Surrogate-model predictions

With estimated HSE06, we obtain for vacancy-mediated selenium diffusion on the oxygen sublattice in zircon-type hafnium(IV) silicate (+2 charge state) a migration barrier of 3.06 eV.
Calculations on diffusion of interstitial potassium in diamond-cubic germanium (+1 charge state) with ML-r2SCAN yield a migration barrier of 1.32 eV.
Calculations on vacancy-mediated germanium diffusion on the nickel sublattice in orthorhombic nickel monosilicide with ML-predicted r2SCAN yield a migration barrier of 2.37 eV.
Calculations on diffusion of interstitial gold in zinc-blende gallium monophosphide (+1 charge state) with ML-predicted r2SCAN yield a migration barrier of 0.55 eV.
With ML-estimated HSE06, we obtain for S migration by the vacancy mechanism in AlAs (F-43m) (zinc-blende, on As's site, paired with a vacancy of As, charge 0) a migration barrier of 2.54 eV.
Calculations on Cl migration by the interstitial mechanism in MgO (Fm-3m) (rock-salt, charge +1) with ML-estimated r2SCAN yield a migration barrier of 1.97 eV.
With ML-predicted r2SCAN, we obtain for Re migration by the interstitial mechanism in BeO (P63mc) (wurtzite, charge +3) a migration barrier of 2.33 eV.
Calculations on Re migration by the interstitial mechanism in HfO2 (Pca21) (polar orthorhombic, charge +2) with estimated HSE06 yield a migration barrier of 3 eV.
With ML-r2SCAN, we obtain for H migration by the interstitial mechanism in Ga2O3 (C2/m) (β-phase, charge -1) a migration barrier of 1.05 eV.
Calculations on vacancy-mediated iron diffusion on the titanium sublattice in anatase titanium(IV) oxide (-4 charge state) with surrogate r2SCAN yield a migration barrier of 2.15 eV.
Calculations on Se migration by the interstitial mechanism in ZrSiO4 (I41/amd) (zircon-type, charge +1) with ML-estimated r2SCAN yield a migration barrier of 0.5 eV.
Calculations on N migration by the vacancy mechanism in Nb (Im-3m) (bcc, on Nb's site, paired with a vacancy of Nb) with surrogate r2SCAN yield a migration barrier of 1.41 eV.
With ML-predicted HSE06, we obtain for Ta migration by the interstitial mechanism in ZnTe (F-43m) (zinc-blende, charge +4) a migration barrier of 1.71 eV.
With ML-predicted r2SCAN, we obtain for Hf migration by the interstitial mechanism in InGaAs2 (P-4m2) (ordered zinc-blende, charge +1) a migration barrier of 1.32 eV.
Calculations on diffusion of interstitial molybdenum in rutile germanium(IV) oxide (+4 charge state) with estimated r2SCAN yield a migration barrier of 1.81 eV.
With surrogate HSE06, we obtain for diffusion of interstitial bromine in orthorhombic yttrium(III) fluoride (+3 charge state) a migration barrier of 1.68 eV.
With ML-predicted r2SCAN, we obtain for Ag migration by the vacancy mechanism in TiN (Fm-3m) (rock-salt, on N's site, paired with a vacancy of N) a migration barrier of 3.46 eV.
Calculations on vacancy-mediated tantalum diffusion on the silver sublattice in fcc metallic silver with ML-r2SCAN yield a migration barrier of 0.68 eV.
With estimated HSE06, we obtain for diffusion of interstitial tellurium in θ-aluminum(III) oxide (+6 charge state) a migration barrier of 3.08 eV.
With ML-predicted r2SCAN, we obtain for O migration by the vacancy mechanism in SiC (F-43m) (3C, on Si's site, paired with a vacancy of Si, charge -2) a migration barrier of 5.77 eV.
Calculations on diffusion of interstitial tantalum in cuprite red copper oxide (+4 charge state) with ML-r2SCAN yield a migration barrier of 0.95 eV.
With ML-r2SCAN, we obtain for diffusion of interstitial yttrium in bulk 2H-tungsten(IV) sulfide (+1 charge state) a migration barrier of 1.43 eV.
Calculations on diffusion of interstitial arsenic in wurtzite zinc monoxide (+5 charge state) with surrogate r2SCAN yield a migration barrier of 2.04 eV.
With ML-r2SCAN, we obtain for Ni migration by the interstitial mechanism in LiTaO3 (R3c) (rhombohedral, charge +3) a migration barrier of 2.14 eV.
Calculations on S migration by the vacancy mechanism in C (Fd-3m) (diamond-cubic, on C's site, paired with a vacancy of C, charge +2) with ML-predicted r2SCAN yield a migration barrier of 8.15 eV.
With surrogate r2SCAN, we obtain for diffusion of interstitial palladium in bixbyite scandium sesquioxide (+1 charge state) a migration barrier of 1.19 eV.
Calculations on diffusion of interstitial titanium in β-trisilicon tetranitride (+4 charge state) with ML-estimated r2SCAN yield a migration barrier of 0.57 eV.
Calculations on Hf migration by the interstitial mechanism in Y3Al5O12 (Ia-3d) (garnet, charge +2) with ML-estimated r2SCAN yield a migration barrier of 1.48 eV.
With ML-predicted HSE06, we obtain for vanadium migration by the interstitial mechanism in ZrO2 (P21/c) (monoclinic, charge +2) a migration barrier of 2.74 eV.
Calculations on diffusion of interstitial palladium in ordered zinc-blende SiGe (+1 charge state) with ML-predicted r2SCAN yield a migration barrier of 0.28 eV.
With ML-r2SCAN, we obtain for vacancy-mediated nitrogen diffusion on the gold sublattice in fcc gold a migration barrier of 0.58 eV.
With ML-estimated HSE06, we obtain for diffusion of interstitial germanium in bixbyite yttrium sesquioxide (+2 charge state) a migration barrier of 1.58 eV.